Estimates for ideal, clean interfaces

Li2Te (111)/RbDyS2 (10-14) was studied in estimated r²SCAN+rVV10, where its interfacial work of separation equals 0.62 J m⁻².
Ir (111)/CuSe2 (001) was studied in estimated r²SCAN+rVV10, where its interfacial work of separation equals 2.45 J m⁻².
LuS (100)/TmAu (110) was studied in estimated r²SCAN+rVV10, where its interfacial work of separation equals 1.58 J m⁻².
Ca2SnO4 (101)/Si (110) was studied in estimated r²SCAN+rVV10, where its interfacial work of separation equals 1.56 J m⁻².